# Properties predicted by machine learning

Pt3Sr2O8 (R-3m)
functional: ML-r²SCAN
direction-averaged phonon thermal conductivity of the isotopically pure crystal at 300 K from the Boltzmann transport equation with r2SCAN: 21.9 W m⁻¹ K⁻¹

Pt4Zn3 (R-3)
functional: ML-r²SCAN
room-temperature resistivity: 15.6 μΩ cm